formula; symmetry; system; theory; remark; formation energy E_f of the defect with charge +1 for a Fermi level at the top of the valence band [eV]
chalcopyrite BeGeP2; -; H_i center, optimal growth conditions for forming the defect; ML-r²SCAN with HSE06 band edges; further charges may be stable; 1.1
Cd2TeSe; I-42d; F_Te center, optimal growth conditions for forming the defect; ML-r²SCAN+rVV10 with HSE06 band edges; further charges may be stable; 0.3
Ba2ZnN2; I4/mmm; Tm_Ba center, optimal growth conditions for forming the defect; ML-r²SCAN with HSE06 band edges; further charges may be stable; 0.3
BaLa2ZnO5; I4/mcm; Li_Zn center, optimal growth conditions for forming the defect; ML-r²SCAN with HSE06 band edges; further charges may be stable; 0.5
Cu2Ga2Te3S; C2; N on S's site, in the growth that favours it most; ML-r²SCAN with HSE06 band edges; further charges may be stable; 3.2
Ag2ZnHfTe3Se; Cm; Al_Zn center, optimal growth conditions for forming the defect; ML-r²SCAN+rVV10 with HSE06 band edges; further charges may be stable; 0.1
La2Zr2O7; C2/m; Al on Zr's site, in the growth that favours it most; ML-r²SCAN with HSE06 band edges; further charges may be stable; 1.4
BaInGaF6; P3m1; Si_Ga center, optimal growth conditions for forming the defect; ML-r²SCAN with HSE06 band edges; further charges may be stable; -1.4
ZnAlON; Pmm2; Cr_Al center, optimal growth conditions for forming the defect; ML-r²SCAN+rVV10 with HSE06 band edges; further charges may be stable; -0.5
Na2MgSi5O12; P2/c; H_i center, optimal growth conditions for forming the defect; ML-r²SCAN with HSE06 band edges; further charges may be stable; -2.2
chalcopyrite CdSiP2; -; Ag_Cd center, optimal growth conditions for forming the defect; ML-r²SCAN with HSE06 band edges; further charges may be stable; 1.1
Sr2PO3N; Pnma; Si on N's site, in the growth that favours it most; ML-r²SCAN with HSE06 band edges; further charges may be stable; 3.3
Mn2Ge; Fm-3m; Nd on Ge's site, in the growth that favours it most; ML-r²SCAN with HSE06 band edges; further charges may be stable; 3.0
CsNb4Br11; Pmma; Te_Br center, optimal growth conditions for forming the defect; ML-r²SCAN+rVV10 with HSE06 band edges; further charges may be stable; 0.2
Ba2MgBiSb; Cmc2_1; O_Sb center, optimal growth conditions for forming the defect; ML-r²SCAN+rVV10 with HSE06 band edges; further charges may be stable; 2.1
CdS; R3m; S_Cd center, optimal growth conditions for forming the defect; ML-r²SCAN with HSE06 band edges; further charges may be stable; 1.4
Ca3Sb8P14; P2_1/c; O_P center, optimal growth conditions for forming the defect; ML-r²SCAN with HSE06 band edges; further charges may be stable; 1.5
Al4Sb3As; I-42m; V_Sb center, optimal growth conditions for forming the defect; ML-r²SCAN+rVV10 with HSE06 band edges; further charges may be stable; 2.4
La3GaO6; Cmc2_1; V_La center, optimal growth conditions for forming the defect; ML-r²SCAN with HSE06 band edges; further charges may be stable; 3.9
TmSc3O6; Ia-3; O_i center, optimal growth conditions for forming the defect; ML-r²SCAN with HSE06 band edges; further charges may be stable; 1.8
HgMg3TiN4; Cm; Ti on Mg's site, in the growth that favours it most; ML-r²SCAN with HSE06 band edges; further charges may be stable; 0.1
Si2ON2; P1; Se_N center, optimal growth conditions for forming the defect; ML-r²SCAN with HSE06 band edges; further charges may be stable; 0.0
Ba2BiInSe5; Cmc21; As on Se's site, in the growth that favours it most; ML-r²SCAN+rVV10 with HSE06 band edges; further charges may be stable; 1.1
Ag2TbGaS4; I-4; V_Ag center, optimal growth conditions for forming the defect; ML-r²SCAN with HSE06 band edges; further charges may be stable; 1.2
CuHg2InO4; Pmn2_1; V_Cu center, optimal growth conditions for forming the defect; ML-r²SCAN with HSE06 band edges; further charges may be stable; 1.7
Lu6WO12; R-3; Cl_O center, optimal growth conditions for forming the defect; ML-r²SCAN with HSE06 band edges; further charges may be stable; -1.0
Ag2Al2O3S; C2; N on S's site, in the growth that favours it most; ML-r²SCAN+rVV10 with HSE06 band edges; further charges may be stable; 3.5
RbGaGeAs4; Pnma; Ba_Rb center, optimal growth conditions for forming the defect; ML-r²SCAN+rVV10 with HSE06 band edges; further charges may be stable; 0.0
MnLa2O4; Imma; La_Mn center, optimal growth conditions for forming the defect; ML-r²SCAN with HSE06 band edges; further charges may be stable; -0.5
ZrP2S6; P4_2/m; Br_S center, optimal growth conditions for forming the defect; ML-r²SCAN with HSE06 band edges; further charges may be stable; -0.1
ZnAs2; P4_32_12; O_As center, optimal growth conditions for forming the defect; ML-r²SCAN with HSE06 band edges; further charges may be stable; 1.6
AgHg2GaS4; I-42m; Li_Hg center, optimal growth conditions for forming the defect; ML-r²SCAN with HSE06 band edges; further charges may be stable; 0.9